Ir2P on Ge(001) by ML-r2SCAN with HSE06 band edges (remark: this method failed a lab check) → barrier height ΦBn 0.6 eV
ZnO(000-1)/NbGe2 interface by ML-r2SCAN with HSE06 band edges (remark: this method failed a lab check) → barrier height ΦBn 0.2 eV
c-BN(001)/Y5Si3 interface by ML-r2SCAN with HSE06 band edges (remark: this method failed a lab check) → barrier height ΦBn 3.3 eV
AlGaN2(000-1)/BeCu interface by ML-r2SCAN with HSE06 band edges (remark: this method failed a lab check) → barrier height ΦBn 2.0 eV
c-BN(110)/MgPd interface by ML-r2SCAN with HSE06 band edges (remark: this method failed a lab check) → barrier height ΦBn 2.3 eV
Si(110)/AuSn interface, with Y segregated at the interface by ML-r2SCAN with HSE06 band edges (remark: this method failed a lab check) → barrier height ΦBn 0.5 eV
TiP on ZnO(0001) by ML-r2SCAN with HSE06 band edges (remark: this method failed a lab check) → barrier height ΦBn -0.8 eV
Ga2AsSb(001)/Sc3CoC4 interface by ML-r2SCAN with HSE06 band edges (remark: this method failed a lab check) → barrier height ΦBn -0.1 eV